| compound | space group | case | theory | remark | result |
|---|---|---|---|---|---|
| spinel Li2MoO4 | - | - | ML-r2SCAN+U | - | shear modulus μ 42.5 GPa |
| SnGeO4 | P2/c, no. 13 | (010) face | ML-r2SCAN meta-GGA | - | ionization energy 7.69 eV |
| Ra2BeSiP2O10 | P4/nmm, no. 129 | - | ML-r2SCAN meta-GGA | - | hole effective mass m_p* 2.70 mₑ |
| C2/m As2Te3(201) on P212121 BaSiO3(001) | - | - | ML-r2SCAN+rVV10 | this method failed a lab check | work of separation (WoS) 0.26 J/m² |
| V2AlC on H-terminated diamond(110) | - | - | ML-r2SCAN meta-GGA | - | interfacial energy 1.45 J/m² |
| monolayer BiOI supported on Sn (100) | - | - | ML-r2SCAN+rVV10 | - | work of separation without relaxation 0.30 J/m² |
| MnO2 | Pca2_1, no. 29 | (110) face, from the bulk band edges | ML-HSE06 hybrid DFT | - | ionization energy 8.56 eV |
| Li8Fe2Co2Ge6S15 | P3m1, no. 156 | - | ML-r2SCAN meta-GGA | - | m_e* 4.0 mₑ |
| Ga–Ge–Te–Se glass (10 at.% Ga, 16 at.% Ge, 24 at.% Te and 50 at.% Se) | - | - | ML-r2SCAN+D3 | a learned potential made the glass | energy of formation -0.18 eV atom⁻¹ |
| BaMg3Zn2 | P6/mmm | - | ML-r2SCAN meta-GGA | - | estimated band gap E_g 0.00 eV |
| KTaO3/PbTi0.25Hf0.75O3 heterojunction, pseudomorphic on PbHf0.5Ge0.5O3(001) | - | - | an ML model of a dielectric-dependent hybrid + SOC | this method failed a lab check | valence band offset E_v(KTaO3) − E_v(PbHf0.75Ti0.25O3) -0.99 eV |
| TiMoSe2S2 | P-3m1 | - | ML-r2SCAN+rVV10 | without LO-TO splitting | top zone-centre optical mode 410 1/cm |
| Y2Pd2Ga3 | C2/m, no. 12 | (110) face | ML-r2SCAN meta-GGA | - | γ_surf 1.31 J/m² |
| Sc2CuSi2AgAs2 | P4/nmm, no. 129 | (001) face | ML-RPBE | - | E_ad of O using RPBE 0.37 eV |
| Ca2SbI | R-3m, no. 166 | - | ML-HSEsol | - | formation enthalpy -1.43 eV atom⁻¹ |
| In0.3125Al0.1875Ga0.5Sb/In0.1875Al0.3125Ga0.5As0.375Sb0.625 heterojunction, pseudomorphic on GaSb(001) | - | - | ML-HSE06 + SOC | this method failed a lab check | conduction band offset E_c(In0.1875Al0.3125Ga0.5As0.375Sb0.625) − E_c(In0.3125Al0.1875Ga0.5Sb) -0.21 eV |